| crystal | symmetry | theory | remark | result |
|---|---|---|---|---|
| PdNiLi4N12 | P4/mmm, tetragonal | ML-hybrid DFT (HSE06) | - | εs 8.6 |
| hexagonal MoS2(0001)/cubic InP(111)A, fit 3 | - | ML-r2SCAN+rVV10 with HSE06 band edges | - | valence band offset ΔEv (positive if lower in InP) -0.68 eV |
| KBeAs | Pnma | ML-DFT (r2SCAN) | - | bulk elastic modulus 28.2 GPa |
| SrGeOF2 | C2/m, monoclinic | ML-r2SCAN+rVV10 | - | mh* 2.94 m₀ |
| AgTiAl2 | Fm-3m, cubic | ML-DFT (r2SCAN) | - | free-carrier plasma frequency 3.44 eV |
| face-centered cubic Ag(110)/tetragonal CuGaS2(110) junction | - | ML-r2SCAN+rVV10 | this method failed a lab check | W_sep 1.04 J/m² |
| ScHfC2Mo5 | Cmcm | ML-r2SCAN+rVV10 | - | predicted band gap 0.00 eV |
| CuNpO5B | Pbcm, orthorhombic | ML-hybrid DFT (HSE06) | - | electronic part of the relative permittivity (εel) 3.84 |